Sc2AuGe3 (Fmmm) | ML-r2SCAN | density of states at the Fermi energy 0.378 per eV per atom
AlIn₂Sr₃ (Pnma, no. 62) | ML-r2SCAN | density of states at the Fermi energy 0.571 per eV per atom